Machine-learning estimates, not calculations

{"formula": "CuAl₂(211) (I4/mcm) covered by Au(111) (Fm3̄m)", "xc": "ML-r²SCAN+rVV10", "ideal work of separation [J m-2]": 2.56}
{"formula": "AgInTe₂(110) (I4̄2d) covered by NbSe₂(0001) (P6₃/mmc)", "xc": "ML-r²SCAN+rVV10", "remark": "this method failed a lab check: work of separation", "ideal work of separation [J m-2]": 0.27}
{"formula": "BaSe(100) (Fm3̄m) covered by Cu₁₅Si₄(110) (I4̄3d)", "xc": "ML-r²SCAN+rVV10", "remark": "this method failed a lab check: work of separation", "ideal work of separation [J m-2]": 1.27}
{"formula": "Na(110) on VSi2(11−21) (C40 structure)", "xc": "ML-r²SCAN+rVV10", "remark": "this method has passed no lab check, and failed one on pairs that react", "ideal work of separation [J m-2]": 1.07}